| formula | symmetry | case | functional | RPBE ΔE_ads(*N) [eV] |
|---|---|---|---|---|
| LaIr | I41md | (310) surface | ML-RPBE | -0.9 |